Estimates, from a fitted model

# ML-estimated lattice constant a [Å]; ML-estimated Young modulus [GPa]; ML-estimated volume per atom [Å³]; ML-estimated melting point [kelvin]; ML-estimated thermal conductivity κ [W/(m K)]
Ca1 Ni1 Pt1 Sb1 [P4/nmm] = 5.302 90 18.8 1447 14.6
Y1.95Ca0.05Ni1.9Mg [P4/mbm] = 7.42 73 21 1123 16.6
Pd0.86In0.14 [Fm-3m] = 4.845 140 15.3 1610 47.3
Ru1 Sn1 [Pm-3m] = 3.610 180 16.8 1784 33.2
C6 Fe1 N6 Na2 Ni1 [Fm-3m] = 8.89 53 14.8 800 2.85
FeSiSb3O11 [R-3c] = 7.49 210 11.7 1490 5.6
HoS0.96O0.04F [P4/nmm] = 3.784 150 15.9 1869 2.70
Al1 B2 Co2 Pr1 [I4/mmm] = 4.749 220 13.1 1623 17.7
K1 Si3 [I-4m2] = 9.37 56 24 976 6.5
Co0.81Ru0.19Mg [P213] = 7.10 120 15.5 1136 15.4
Lu1 O6 Rh1 Te1 [P-31c] = 5.174 190 12.1 1763 5.3
Cl2 O5 Sr3 Y2 [I4/mmm] = 4.140 100 18.2 1999 2.40
CsSrH3 [Pm-3m] = 4.872 34 23 984 2.29
As1 Eu1 F1 Ni1 [P4/nmm] = 3.925 90 17.0 1421 3.74
Ag4 Al1 Gd1 [F-43m] = 6.98 90 19.1 1215 22.5
C1 N3 Pr3 Se2 [R-3] = 6.59 80 21 1593 2.86
Hf5.95Cr0.85S0.22Te1.98 [P-62m] = 7.84 160 21 2108 4.59
Ti0.78Ta4.22AlC4 [P6_3/mmc] = 3.121 350 12.3 2783 19.1
Sn0.8In0.2Te [Fm-3m] = 6.90 55 32 956 3.31
As1 Fe1 Mn3 [Pm-3m] = 4.543 150 13.4 1358 6.5
Ag3 As2 Rb3 [R-3m] = 6.085 25 30 873 0.81
PH3CaC2O3 [R-3] = 10.00 38 11.6 705 2.05
SiNiCOH3Br3 [R3c] = 10.07 16 19.1 484 1.61
Sr6P9S22O2 [R-3] = 11.78 38 23 1014 1.09